Estimates for ideal, clean interfaces

## Fm-3m PbSe(100) on P6322 BaAl2O4(0001)
ML-r2SCAN+rVV10 results
W_sep: 1.03 J/m2

## I4/mmm WSi2(001) on Pm-3m TiIr3(100)
ML-r2SCAN+rVV10 results
W_sep: 5.37 J/m2

## cubic V3Ge (110)/cubic CaS (100) interface
ML-r2SCAN+rVV10 results
remark: this method failed a lab check: work of separation
W_sep: 1.71 J/m2

## P6/mmm HfB2(10-11) on F-43m AgI(111)B
ML-r2SCAN+rVV10 results
remark: this method failed a lab check: work of separation
W_sep: 1.29 J/m2

## WC-type ZrTe (10-10)/hexagonal LaZn5 (0001) interface
ML-r2SCAN+rVV10 results
W_sep: 1 J/m2

## tetragonal TiAl (101)/trigonal BaMg2P2 (10-11) interface
ML-r2SCAN+rVV10 results
remark: this method failed a lab check: work of separation
W_sep: 1.05 J/m2

## CsCl-type ThTe (110)/orthorhombic Ru2Si (010) interface
ML-r2SCAN+rVV10 results
W_sep: 2.88 J/m2

## cubic Li2S (110)/orthorhombic OsAs2 (010) interface
ML-r2SCAN+rVV10 results
W_sep: 1.05 J/m2

## Pbcn Mo2C(111) on P4/mbm Ta3B2(111)
ML-r2SCAN+rVV10 results
W_sep: 5.09 J/m2

## rock-salt NaI (110)/rhombohedral AgScO2 (01-12) interface
ML-r2SCAN+rVV10 results
W_sep: 0.38 J/m2

## bcc Ta (111)/trigonal CaMg2Bi2 (0001) interface
ML-r2SCAN+rVV10 results
remark: this method failed a lab check: work of separation
W_sep: 2.59 J/m2

## P63/mmc Zn(0001) on P-421m AgYTe2(001)
ML-r2SCAN+rVV10 results
remark: this method failed a lab check: work of separation
W_sep: 0.46 J/m2